# Estimates from a network trained on simulations for materials that may not exist

Calculations on Ta-doped Ni at 550 K with ML-r2SCAN yield a Gibbs energy of GB segregation of -0.51 eV. Calculations on Cd<sub>2</sub>Te<sub>3</sub> (space group R-3, no. 148) with ML-HSE06 yield a predicted energy gap of 1.09 eV. With ML-r²SCAN+U, we obtain for Dy<sub>2</sub>Co(SO<sub>4</sub>)<sub>2</sub>(SeO<sub>3</sub>)<sub>2</sub> (space group P-1, no. 2) (remark: without LO-TO splitting) a highest-frequency Γ mode without LO–TO splitting of 1200 cm-1. With ML-r2SCAN, we obtain for AlCr<sub>4</sub>Te<sub>4</sub> (space group I4/m, no. 87) a predicted energy gap of 0.00 eV. With ML-r²SCAN with HSE06's shift, we obtain for Al<sub>0.75</sub>Mg<sub>0.25</sub>O<sub>x</sub>N<sub>y</sub> glass (N/(N+O) = 0.36) (remark: a learned potential made the glass; this method failed a lab check) a predicted Tauc band gap of 4.07 eV. Calculations on the interface between Pd (111) and B-terminated TaB<sub>2</sub> (0001) with ML-r²SCAN+rVV10 (remark: this method failed a lab check) yield an ideal work of separation (W<sub>sep</sub>) of 3.89 J/m^2. With ML-r²SCAN with HSE06 band edges, we obtain for interstitial O in Ba<sub>9</sub>Tb<sub>2</sub>Lu<sub>4</sub>O<sub>18</sub> (space group I4/mmm, no. 139) (in the growth that favours it most) (remark: further charges may be stable) a formation energy for E<sub>F</sub> in the middle of the band gap of -0.18 eV. With ML-r2SCAN, we obtain for a-SiO<sub>2</sub>/(Tb,Sn)O<sub>x</sub>/a-HfO<sub>2</sub> (Tb:Sn = 75:25 in the interlayer) (remark: a learned potential made the glass; this method failed a lab check; the HfO2 is largely crystalline) a Vth change of -0.333 V.